PdTe₂–ZrSe₃ monolayer interface
functional: ML-r²SCAN+rVV10 with HSE06 band edges
remark: this method failed a lab check
electron barrier: 0.4 eV

Ta₂Ru₄PtSn(100) slab (#141)
functional: ML-r2SCAN meta-GGA
work function: 4.6 eV

amorphous 43.7Al₂O₃–41.3SiO₂–15.1Y₂O₃ (mol%)
functional: an ML model of a learned potential
density: 3.2 g/cm³

CuBr (110) with an AlB2-type YSi₂ (10-10) overlayer
functional: ML-r²SCAN+rVV10
remark: this method failed a lab check
work of separation: 0.8 J/m²